Properties predicted by machine learning for possibly hypothetical materials (not simulated directly)

compound; space group; theory; result
triclinic Ba4HfCrAs3O15; P-1, No. 2; ML-r²SCAN, quasi-harmonic to first order; mean linear thermal expansion coefficient at room temperature from r2SCAN 8.7 ppm/°C
monoclinic Cd(H2PO2)2; C2/c, No. 15; ML-r2SCAN; orientation-averaged linear expansion coefficient α(300 K) 16.3 ppm/°C
triclinic SrY6Mg10O20; P1, No. 1; ML-r2SCAN; orientation-averaged linear expansion coefficient α(300 K) 10.5 ppm/°C
monoclinic K4Na2Li3Sc2AlP6; P21/m, No. 11; ML-r²SCAN, quasi-harmonic to first order; mean linear thermal expansion coefficient at room temperature from r2SCAN 21.4 ppm/°C
trigonal Li3HfAl3Pd3O14; P-31c, No. 163; ML-r²SCAN, quasi-harmonic to first order; mean linear thermal expansion coefficient at room temperature from r2SCAN 8.5 ppm/°C
rhombohedral GaBO3; R-3c, No. 167; ML-r²SCAN, quasi-harmonic to first order; mean linear thermal expansion coefficient at room temperature from r2SCAN 6.1 ppm/°C
iseite (Mn2Mo3O8); -; ML-r²SCAN+U; orientation-averaged linear expansion coefficient α(300 K) 5.5 ppm/°C
BaGeAs2; I-42d; ML-r²SCAN+rVV10, quasi-harmonic to first order; mean linear thermal expansion coefficient at room temperature from r2SCAN 13.7 ppm/°C
monoclinic Gd2Sc4Te3O15; P21/c, No. 14; ML-r2SCAN; orientation-averaged linear expansion coefficient α(300 K) 7.2 ppm/°C
orthorhombic CaMgCo2Ni2; Imm2, No. 44; ML-r²SCAN, quasi-harmonic to first order; mean linear thermal expansion coefficient at room temperature from r2SCAN 12.9 ppm/°C
monoclinic MgBeS2; Cm, No. 8; ML-r²SCAN, quasi-harmonic to first order; mean linear thermal expansion coefficient at room temperature from r2SCAN 6.6 ppm/°C
tetragonal LaIr4Zn; P4mm, No. 99; ML-r2SCAN; orientation-averaged linear expansion coefficient α(300 K) 7.9 ppm/°C